A fitted model's guesses for possibly hypothetical materials (not calculations):

an ML model of a learned potential run on amorphous Ge70Ta25Ti5 oxynitride with 32% N finished: specific mass = 4.94 g/cc
ML-r2SCAN with HSE06 band edges run on LaRh₂/3C-SiC(110) stack (remark: this method failed a lab check) finished: barrier height Φ_Bn = 0.72 eV
ML-r2SCAN+rVV10 run on Ta₃Ge (space group No. 223), (211) face finished: WF = 4.05 eV
ML-r²SCAN run on Zr6AuSn (space group Pm-3), (100) surface finished: WF = 3.62 eV
ML-r²SCAN run on a-Zr₈₅Ca₆B₉ (at.%) (remark: a learned potential made the glass) finished: gravimetric density = 5.98 g/cc
ML-r2SCAN+rVV10 with HSE06 band edges run on 1L-ZrS₂ contacted by In(101) (remark: this method failed a lab check) finished: barrier height Φ_Bn = 0.28 eV
an ML model of an optimally tuned hybrid with spin-orbit coupling run on Pd2CdSiS4 (space group Pmn21) finished: estimated E_g = 1.23 eV
ML-r2SCAN+U run on Ni₆NbGd₄O₁₅ (space group No. 1) finished: formation enthalpy = -2.40 eV atom⁻¹
ML-r²SCAN run on Nb3B2O (space group P-3m1), (01-13) surface finished: WF = 3.79 eV
ML-r2SCAN+rVV10 with HSE06 band edges run on 1L-BiOBr contacted by Ti₂CCl₂ (remark: this method failed a lab check) finished: barrier height Φ_Bn = -0.09 eV
ML-HSE run on Sc₂CaSe₄ (space group No. 227), (111) face, from the bulk band edges finished: IP = 5.06 eV
ML-r2SCAN+rVV10 run on 1L-HfSe₂ contacted by 1T-TaSe₂ finished: work per unit area to rigidly separate the interface = 0.26 J m⁻²
ML-r²SCAN run on Al6GaSnRu6Au4 (space group P1) finished: estimated E_g = 0.00 eV
ML-r2SCAN+rVV10 run on Fm-3m CaS(100) on P-43m Cu3NbSe4(110) (remark: this method failed a lab check) finished: ideal work of separation = 0.72 J m⁻²
ML-r²SCAN run on SnZr₆Si₂ (space group No. 174), (213̄1) face finished: WF = 3.77 eV
ML-HSE06 with spin–orbit coupling run on In0.125Al0.875As/Hg0.0625Cd0.9375S on Ge(110) (remark: this method failed a lab check) finished: CBO (Hg₀.₀₆₂₅Cd₀.₉₃₇₅S − In₀.₁₂₅Al₀.₈₇₅As) = -0.88 eV
ML-r2SCAN+rVV10 with HSE06 band edges run on monoclinic Ba₂ZnO₃(001)/cubic ZnSe(110) junction finished: VBO (Ba₂ZnO₃ − ZnSe) = -1.18 eV
ML-r2SCAN+rVV10 run on monoclinic TiO(201) deposited on cubic IrP₃(110) (remark: this method failed a lab check) finished: ideal work of separation = 2.87 J m⁻²
ML-r2SCAN+rVV10 run on Pm-3m TiRu(110) on Pnma GeSe(001) (remark: this method failed a lab check) finished: ideal work of separation = 2.35 J m⁻²
ML-r2SCAN+rVV10 run on Al₂TaLi (space group No. 123), (113) face finished: surface energy = 1.90 J m⁻²
ML-PBEsol with spin–orbit coupling run on Rh₂PtIrCu₂Co₂ (space group No. 139) finished: resistivity ρ at 300 K = 14.0 micro-ohm cm
ML-HSE run on SnMgS₃ (space group No. 20) finished: estimated E_g = 2.81 eV
ML-r²SCAN run on largely disordered Au₃Lu/amorphous Al₂O₃, interfacial oxygen 4.5 nm⁻² (remark: a learned potential made the glass; this method failed a lab check) finished: effective work function = 4.95 eV
ML-r²SCAN run on Lu₂SiH₂ (space group No. 164) finished: estimated E_g = 0.00 eV
ML-r2SCAN+rVV10 run on Al₃MgSiP₅ (space group No. 20) finished: κ_L (avg., isotopically pure, 300 K, r2SCAN-BTE) = 39 W/(m K)
ML-r2SCAN with hybrid band edges run on amorphous La0.5Ti0.5O1.07N0.46 on 4H-SiC (remark: a learned potential made the glass; this method failed a lab check) finished: conduction band offset (La₀.₅Ti₀.₅O₁.₀₇N₀.₄₆ relative to 4H-SiC) = -0.30 eV
ML-r²SCAN run on Pd₇RhZr₂ (space group No. 65), (010) face finished: WF = 4.54 eV
ML-r2SCAN+rVV10 with HSE06 band edges run on Al₃Sc(111) bonded to LaScO₃(010) finished: barrier height Φ_Bn = 2.31 eV
ML-r2SCAN+rVV10 run on rhombohedral GaBO₃(101̄4) deposited on trigonal CaZn₂As₂(0001) (remark: this method failed a lab check) finished: ideal work of separation = 0.55 J m⁻²
ML-r2SCAN+U run on MgNiSi2O6 (space group C2/c), (010) surface, from the bulk band edges finished: IP = 7.30 eV
ML-r²SCAN run on columbium, single gallium impurity atom finished: heat of solution ΔH_sol from the pure element = -0.79 eV
ML-r²SCAN run on AlRhY₄ (space group No. 216), (110) face finished: WF = 3.25 eV